Machine-learning estimates, not calculations

monoclinic ZrO2 (space group P21/c), Si_Zr-C_i pair / ML-predicted HSE06 (remark: shallow levels aren't counted) / transition level above valence band (+1/0) 3.2 eV
zinc-blende GaP, Nb_Ga bound to a nearest-neighbour Ga vacancy carrying total charge -1 / estimated HSE06 / hopping barrier for long-range diffusion 2.25 eV
crystalline InGaZnO4, with Ga and Zn ordered in rows, Zr on the In sublattice as a nearest neighbour of Li at a site normally held by Zn / ML-predicted HSE06 / binding energy associated with Li_Zn(-1) + Zr_In(+1) → Li_Zn–Zr_In(0) 0.43 eV
α-Al2O3, vacancy-assisted P on Al sites (with V_Al) in the -1 charge state / estimated r2SCAN / hopping barrier for long-range diffusion 2.71 eV
wurtzite ZnO, vacancy of Zn next to interstitial Co / ML-HSE06 / binding energy of the complex formed via v_Zn(0) + Co_i(+2) → v_Zn–Co_i(+2) 3.22 eV
GaSb, 0 state of Cu_Ga–V_Ga pair, zinc-blende / estimated r2SCAN / migration enthalpy 1.33 eV
wurtzite BeO, single Cl interstitial paired with one Sb atom in place of a host Be atom at nearest-neighbour distance / surrogate HSE06 / binding energy with the Fermi level at the valence band's top -2.73 eV
α-quartz SiO2, Zr substituting for Si beside Fe substituting for Si / ML-estimated HSE06 / binding energy evaluated at the conduction band's bottom -0.3 eV
zinc-blende CdTe, I_Te-I_Te pair / ML-estimated HSE06 / charge-neutral pair binding energy -0.21 eV
rutile TiO2, one S atom in place of a host O atom directly beside Si on the Ti sublattice / surrogate HSE06 / binding energy (positive if they attract) (between neutral defects) 0.33 eV
HfZrO4 (space group Pc), single Cd atom replacing Zr and the Sr-on-Hf substitution on neighbouring sites, an ordered alloy / ML-predicted HSE06 / binding energy (attraction positive) for Cd_Zr(0) + Sr_Hf(+1) → Cd_Zr–Sr_Hf(+1) 0.85 eV
β-Ga2O3 (space group C2/m), substitutional Be on the Ga sublattice next to a Cr interstitial / surrogate HSE06 / binding energy of the complex formed via Be_Ga(-1) + Cr_i(+3) → Be_Ga–Cr_i(+2) 2.25 eV
silicon, Cu_i interstitial beside platinum in place of one silicon atom / surrogate HSE06 / reaction energy gain for Pt_Si(-1) + Cu_i(0) → Pt_Si–Cu_i(-1) 1.05 eV
wurtzite GaN, complex of Ge replacing a Ga atom and Zn replacing a Ga atom / ML-estimated HSE06 / binding energy of the complex formed via Ge_Ga(+1) + Zn_Ga(-1) → Ge_Ga–Zn_Ga(0) 0.52 eV
rhombohedral LaAlO3, first-neighbour pair formed by Sc on the La sublattice and a vacancy on the La sublattice / surrogate HSE06 / binding energy when E_F lies at the conduction band's bottom 0.11 eV
WS2 (space group P63/mmc), Bi atom at an interstitial site in the +3 charge state, bulk 2H / ML-r2SCAN / long-range migration barrier 1.56 eV